Neural-network predictions for materials that may not exist (not calculations)

- amorphous Ta0.19In0.12As0.69: ML-r²SCAN+rVV10 (remark: a learned potential made the glass) formation energy per atom -0.2 eV atom⁻¹
- amorphous Sn0.66Al0.23Ge0.11O1.885: ML-r²SCAN+rVV10 (remark: a learned potential made the glass) formation energy per atom -2.0 eV atom⁻¹